Learned estimates of DFT results for materials that may not exist (not first-principles results):

ML-HSE06 with spin–orbit coupling run on Al₀.₁₂₅Ga₀.₈₇₅As₀.₃₇₅Sb₀.₆₂₅/InAs₀.₂₅P₀.₇₅, pseudomorphic on InP(110) (remark: this method failed a lab check) finished: conduction-band edge of InAs₀.₂₅P₀.₇₅ above that of Al₀.₁₂₅Ga₀.₈₇₅As₀.₃₇₅Sb₀.₆₂₅ = -0.45 eV
ML-HSE06 with spin–orbit coupling run on ZnSe₀.₆₈₇₅Te₀.₃₁₂₅/In₀.₄₃₇₅Ga₀.₅₆₂₅As₀.₈₁₂₅P₀.₁₈₇₅, pseudomorphic on GaAs(001) (remark: this method failed a lab check) finished: conduction-band edge of In₀.₄₃₇₅Ga₀.₅₆₂₅As₀.₈₁₂₅P₀.₁₈₇₅ above that of ZnSe₀.₆₈₇₅Te₀.₃₁₂₅ = -0.48 eV
ML-HSE06 with spin–orbit coupling run on In0.3125Ga0.6875As0.75Sb0.25/In0.5Al0.4375Ga0.0625As on GaSb(001) (remark: this method failed a lab check) finished: conduction-band edge of In₀.₅Al₀.₄₃₇₅Ga₀.₀₆₂₅As above that of In₀.₃₁₂₅Ga₀.₆₈₇₅As₀.₇₅Sb₀.₂₅ = 0.35 eV
ML-HSE06 with spin–orbit coupling run on In₀.₁₂₅Ga₀.₈₇₅As₀.₁₈₇₅Sb₀.₈₁₂₅/AlAs₀.₆₂₅P₀.₃₇₅, pseudomorphic on InP(001) (remark: this method failed a lab check) finished: conduction-band edge of AlAs₀.₆₂₅P₀.₃₇₅ above that of In₀.₁₂₅Ga₀.₈₇₅As₀.₁₈₇₅Sb₀.₈₁₂₅ = -0.21 eV
ML-HSE06 with spin–orbit coupling run on Al0.375Ga0.625As/AlAs on Si0.8125Ge0.1875(001) (remark: this method failed a lab check) finished: conduction-band edge of AlAs above that of Al₀.₃₇₅Ga₀.₆₂₅As = -0.29 eV
ML-HSE06 with spin–orbit coupling run on Zn₀.₅Cd₀.₅Se/GaP₀.₂₅Sb₀.₇₅, pseudomorphic on InP(001) (remark: this method failed a lab check) finished: conduction-band edge of GaP₀.₂₅Sb₀.₇₅ above that of Zn₀.₅Cd₀.₅Se = 0.49 eV
ML-HSE06 with spin–orbit coupling run on In0.25Ga0.75As0.5625P0.4375/Al0.625Ga0.375As on GaAs(001) (remark: this method failed a lab check) finished: conduction-band edge of Al₀.₆₂₅Ga₀.₃₇₅As above that of In₀.₂₅Ga₀.₇₅As₀.₅₆₂₅P₀.₄₃₇₅ = 0.30 eV
ML-HSE06 with spin–orbit coupling run on InAs0.125P0.875/GaP on GaAs0.875P0.125(001) (remark: this method failed a lab check) finished: conduction-band edge of GaP above that of InAs₀.₁₂₅P₀.₈₇₅ = 0.25 eV
ML-HSE06 with spin–orbit coupling run on MgS₀.₈₇₅Se₀.₁₂₅/GaAs₀.₈₁₂₅P₀.₁₈₇₅, pseudomorphic on Zn₀.₇₅Cd₀.₂₅Se(001) (remark: this method failed a lab check) finished: conduction-band edge of GaAs₀.₈₁₂₅P₀.₁₈₇₅ above that of MgS₀.₈₇₅Se₀.₁₂₅ = -0.57 eV
ML-HSE06 with spin–orbit coupling run on AlAs₀.₂₅Sb₀.₇₅/AlAs₀.₅₆₂₅Sb₀.₄₃₇₅, pseudomorphic on InAs(001) (remark: this method failed a lab check) finished: conduction-band edge of AlAs₀.₅₆₂₅Sb₀.₄₃₇₅ above that of AlAs₀.₂₅Sb₀.₇₅ = -0.22 eV
ML-HSE06 with spin–orbit coupling run on InAs/In₀.₆₂₅Al₀.₃₇₅As₀.₈₇₅Sb₀.₁₂₅, pseudomorphic on InP(001) (remark: this method failed a lab check) finished: conduction-band edge of In₀.₆₂₅Al₀.₃₇₅As₀.₈₇₅Sb₀.₁₂₅ above that of InAs = 0.51 eV
ML-HSE06 with spin–orbit coupling run on In₀.₂₅Ga₀.₇₅As/Al₀.₀₆₂₅Ga₀.₉₃₇₅As, pseudomorphic on GaAs(110) (remark: this method failed a lab check) finished: conduction-band edge of Al₀.₀₆₂₅Ga₀.₉₃₇₅As above that of In₀.₂₅Ga₀.₇₅As = 0.22 eV
ML-HSE06 with spin–orbit coupling run on CdSe/Hg0.3125Mg0.6875Se on Zn0.5Cd0.5Te(001) (remark: this method failed a lab check) finished: conduction-band edge of Hg₀.₃₁₂₅Mg₀.₆₈₇₅Se above that of CdSe = 0.27 eV
ML-HSE06 with spin–orbit coupling run on Al₀.₅Ga₀.₅As₀.₂₅Sb₀.₇₅/Al₀.₅Ga₀.₅Sb, pseudomorphic on InP(001) (remark: this method failed a lab check) finished: conduction-band edge of Al₀.₅Ga₀.₅Sb above that of Al₀.₅Ga₀.₅As₀.₂₅Sb₀.₇₅ = -0.12 eV
ML-HSE06 with spin–orbit coupling run on In₀.₅Ga₀.₅As/In₀.₂₅Al₀.₇₅As, pseudomorphic on GaAs(001) (remark: this method failed a lab check) finished: conduction-band edge of In₀.₂₅Al₀.₇₅As above that of In₀.₅Ga₀.₅As = 0.55 eV
ML-HSE06 with spin–orbit coupling run on Al₀.₂₅Ga₀.₇₅P/In₀.₁₂₅Al₀.₈₇₅As₀.₆₈₇₅P₀.₃₁₂₅, pseudomorphic on GaAs(001) (remark: this method failed a lab check) finished: conduction-band edge of In₀.₁₂₅Al₀.₈₇₅As₀.₆₈₇₅P₀.₃₁₂₅ above that of Al₀.₂₅Ga₀.₇₅P = 0.09 eV
ML-HSE06 with spin–orbit coupling run on Al0.875Ga0.125Sb/Al0.25Ga0.75Sb on InAs(001) (remark: this method failed a lab check) finished: conduction-band edge of Al₀.₂₅Ga₀.₇₅Sb above that of Al₀.₈₇₅Ga₀.₁₂₅Sb = -0.18 eV
ML-HSE06 with spin–orbit coupling run on Hg0.0625Mg0.9375Se/In0.6875Al0.25Ga0.0625As on InP(001) (remark: this method failed a lab check) finished: conduction-band edge of In₀.₆₈₇₅Al₀.₂₅Ga₀.₀₆₂₅As above that of Hg₀.₀₆₂₅Mg₀.₉₃₇₅Se = -0.60 eV
ML-HSE06 with spin–orbit coupling run on In₀.₁₈₇₅Ga₀.₈₁₂₅As₀.₂₅Sb₀.₇₅/In₀.₅₆₂₅Al₀.₄₃₇₅As₀.₇₅Sb₀.₂₅, pseudomorphic on GaSb(001) (remark: this method failed a lab check) finished: conduction-band edge of In₀.₅₆₂₅Al₀.₄₃₇₅As₀.₇₅Sb₀.₂₅ above that of In₀.₁₈₇₅Ga₀.₈₁₂₅As₀.₂₅Sb₀.₇₅ = 0.04 eV
ML-HSE06 with spin–orbit coupling run on Al₀.₁₂₅Ga₀.₈₇₅As/Si₀.₅Ge₀.₅, pseudomorphic on AlAs(110) (remark: this method failed a lab check) finished: conduction-band edge of Si₀.₅Ge₀.₅ above that of Al₀.₁₂₅Ga₀.₈₇₅As = -0.19 eV
ML-HSE06 with spin–orbit coupling run on Zn₀.₆₈₇₅Mg₀.₃₁₂₅Se₀.₀₆₂₅Te₀.₉₃₇₅/ZnS₀.₂₅Te₀.₇₅, pseudomorphic on GaSb(110) (remark: this method failed a lab check) finished: conduction-band edge of ZnS₀.₂₅Te₀.₇₅ above that of Zn₀.₆₈₇₅Mg₀.₃₁₂₅Se₀.₀₆₂₅Te₀.₉₃₇₅ = -0.56 eV
ML-HSE06 with spin–orbit coupling run on Al₀.₅Ga₀.₅As₀.₈₁₂₅Sb₀.₁₈₇₅/GaAs, pseudomorphic on GaAs(001) (remark: this method failed a lab check) finished: conduction-band edge of GaAs above that of Al₀.₅Ga₀.₅As₀.₈₁₂₅Sb₀.₁₈₇₅ = -0.30 eV
ML-HSE06 with spin–orbit coupling run on In₀.₄₃₇₅Ga₀.₅₆₂₅As₀.₄₃₇₅Sb₀.₅₆₂₅/In₀.₄₃₇₅Ga₀.₅₆₂₅As₀.₃₁₂₅Sb₀.₆₈₇₅, pseudomorphic on In₀.₆₂₅Al₀.₃₇₅As(001) (remark: this method failed a lab check) finished: conduction-band edge of In₀.₄₃₇₅Ga₀.₅₆₂₅As₀.₃₁₂₅Sb₀.₆₈₇₅ above that of In₀.₄₃₇₅Ga₀.₅₆₂₅As₀.₄₃₇₅Sb₀.₅₆₂₅ = 0.08 eV
ML-HSE06 with spin–orbit coupling run on GaP/GaAs0.8125Sb0.1875 on GaAs(001) (remark: this method failed a lab check) finished: conduction-band edge of GaAs₀.₈₁₂₅Sb₀.₁₈₇₅ above that of GaP = -0.02 eV